# Values estimated by a neural network for real and hypothetical materials

When orthorhombic Ca4V2Cr4SiS10(001) (Cmmm) is calculated with ML-RPBE, the RPBE adsorption energy of H is -0.19 eV.
We ran an ML model of the study of adsorption in HSE06+D4 (starting from r2SCAN's structures) on tetragonal MgCoPt2(111) (P4/mmm) and found that its hydrogen adsorption energy E_ads at the HSE06-D4 level is -0.76 eV.
We ran ML-RPBE on hexagonal MoC(21-30) (P-6m2) and found that its RPBE adsorption energy of C is 1.06 eV.
We ran an ML model of the study of adsorption in HSE06 (starting from r2SCAN's structures) on tetragonal Ta2Si(001) (I4/mcm) and found that its hybrid-DFT (HSE06) adsorption energy for *S is -3.62 eV.
When tetragonal FeGe2(110) (I4/mmm) is calculated with ML-RPBE, the RPBE adsorption energy of H is 0.01 eV.
When the (111) surface of Cs2GaP (Fmmm) is calculated with an ML model of the study of adsorption in HSE06 (starting from r2SCAN's structures), the E_ads of OH (HSE06) is -0.85 eV.
We ran ML-BEEF-vdW, on RPBE's structures on tetragonal Fe7Nb(001) (I4/mmm) and found that its adsorption energy ΔE_ads of OH calculated with the BEEF-vdW functional is -0.98 eV.
We ran ML-r2SCAN on the (001) surface of Ni3RhAs8 (P2/m) and found that its r2SCAN-calculated hydrogen adsorption energy ΔE_H is -0.13 eV.
We ran an ML model of the study of adsorption in HSE06+D4 (starting from r2SCAN's structures) on tetragonal FePt5Ga2(112) (P4/mmm) and found that its E_ads of OH (HSE06+D4) is -0.14 eV.
When monoclinic CoO2(10-1) (C2/m) is calculated with an ML model of the study of adsorption in HSE06+D4 (starting from r2SCAN's structures), the E_ads of OH (HSE06+D4) is 1.75 eV.
When tetragonal Hf2MnRh(001) (P4/mmm) is calculated with ML-r2SCAN, the DFT-r2SCAN NH3 adsorption energy is -1.08 eV.
When tetragonal Ca3Ga2O6(101) (I4/mmm) is calculated with an ML model of the study of adsorption in HSE06+D4 (starting from r2SCAN's structures), the fluorine adsorption energy E_ads at the HSE06-D4 level is 0.64 eV.